Estimated by a model fitted to DFT

{"compound": "NiAl (110) (Pm-3m)/CuAlSe2 (103) (I-42d)", "method": "ML-estimated r²SCAN+rVV10", "remark": "this method failed a lab check: work of separation", "ideal work of separation (W_sep) [J/m2]": 1.21}
{"compound": "Ti5Se4 (100) (I4/m)/MgAu (110) (Pm-3m)", "method": "ML-estimated r²SCAN+rVV10", "ideal work of separation (W_sep) [J/m2]": 0.88}
{"compound": "Ca2Nb2O7 (110) (Fd-3m)/Dy2O3 (110) (Ia-3)", "method": "ML-estimated r²SCAN+rVV10", "ideal work of separation (W_sep) [J/m2]": 1.43}
{"compound": "Fm-3m YB12(100) on Fd-3m MgIn2S4(100)", "method": "ML-estimated r²SCAN+rVV10", "remark": "this method failed a lab check: work of separation", "ideal work of separation (W_sep) [J/m2]": 1.26}